Properties predicted by machine learning (not simulated directly)

LiAcIrO5 (C2/c), Li migration by the vacancy mechanism, charge: 2, path: the easiest by ML-HSE06 on a learned potential's paths -> migration barrier 0.97 eV
BeCsAsO4 (Pna21, no. 33) by ML-r²SCAN -> energy of formation -2.10 eV/atom
Rh2ZnO4 spinel, N on the O site by ML-HSE (remark: further charges may be stable) -> transition level above valence band (0/-1) 1.45 eV
Zr2ScN3 (Cm, no. 8) by ML-r2SCAN, quasi-harmonic to first order -> mean linear thermal expansion at 300 K by r2SCAN 6.6 10⁻⁶/K
NpIrPdO6 (P-31c, no. 163), Ir_Np + Np_Ir antisite pair, charge: 0 by ML-r²SCAN -> energy to exchange two nearby atoms 1.27 eV
Si3MnO5(OH)3 (P21/m), (001) surface, from the bulk band edges by ML-HSE -> ionization energy 7.48 eV
HfRaF6 (R-3m, no. 166) by ML-r²SCAN -> hole mass 3.5 m_e
CoBaOTe (P63mc, no. 186), (10-10)-oriented surface by ML-r2SCAN+rVV10 -> surface energy 0.57 J/m2
S11Br11FO2 (P21, no. 4) by ML-r2SCAN+rVV10 -> mean electron mass 5.6 m_e
Au3Zr on amorphous HfO2 by ML-r²SCAN (remark: a learned potential made the glass; this method failed a lab check) -> effective work function 3.95 eV
SnSiSe2 (Pmc21), at 300 K by ML-r²SCAN -> isotopically pure lattice thermal conductivity 2.07 W/(m K)
double-layer Fe2Tl2Te5 by ML-r2SCAN+rVV10 (remark: this method failed a lab check) -> work of separation 0.366 J/m²
W (100)/α-In2Se3 monolayer (octahedral In down) by ML-r2SCAN+rVV10 -> unrelaxed work of separation 5.52 J/m²
γ-Sr2GeSe4, Ge_Sr + Sr_Ge antisite pair, charge: 0 by ML-r2SCAN+rVV10 -> energy to exchange two nearby atoms 2.71 eV
Cu2Y10Si3GeSe5 (R-3m, no. 166) by ML-r²SCAN -> energy of formation -1.41 eV/atom
junction between BiGaO3 and AgSbO3, coherently strained to (001)-oriented NdGaO3 by an ML model of a dielectric-dependent hybrid with spin–orbit coupling (remark: this method failed a lab check) -> hole barrier from the first layer into the second 0.22 eV
Ni2V5Ti (P-4m2, no. 115) by ML-r²SCAN -> bulk modulus 193 GPa
Cs4UO11C3 (C2/c, no. 15), (100)-oriented surface, from the bulk band edges by ML-HSE -> ionization energy 6.09 eV
SnCd2SiP4 (I-4, no. 82), Ga on the Si site by ML-r2SCAN with HSE06 band edges (remark: further charges may be stable) -> transition level above valence band (+1/0) 0.09 eV
crystalline Hf3Ti in contact with a-HfSiO4 by ML-r²SCAN (remark: a learned potential made the glass; this method failed a lab check) -> effective work function 3.89 eV
HgAg2GeSeS3 (Cm, no. 8) by ML-r²SCAN -> estimated band gap 0.42 eV
Pd2GaAl6 (C2/m, no. 12) by ML-r2SCAN+rVV10 -> energy of formation -0.34 eV/atom
Mn3YCaRbO8 (I4mm, no. 107) by ML-r2SCAN+U -> energy of formation -2.54 eV/atom
BaMnBe2Sc2O6F2 (P-3, no. 147) by ML-r²SCAN (remark: without LO-TO splitting) -> top optical phonon 860 cm-1